Estimates, from a fitted model

Columns: ML-estimated direct band gap [eV]; ML-estimated bulk modulus [GPa]; ML-estimated mean atomic volume [Å^3]; ML-estimated fusion temperature [K]; ML-estimated Debye temperature Θ_D [kelvins]
TiCuO₃, 2.4 90 10.98 1680 451
Ag2SrSnS4, 2.0 40.4 23.6 1168 196
FeSn4P4, 0.62 70 20.7 984 327
Rb₃BeSnSb₃, 1.1 19.0 36.6 880 149
AgAl₀.₉₆Ge₀.₀₄O₂, 3.8 160 11.67 1683 442
GaP₃I₆Br₃N₃ (P2₁/m), 2.5 13.2 32.1 523 129
Ga₁.₉₆Pb₀.₀₄O₃ (C2/m), 4.8 185 10.53 1982 545
Cs₂AgBiBr₁.₄₇Cl₄.₅₃, 3.2 25.9 32.5 788 153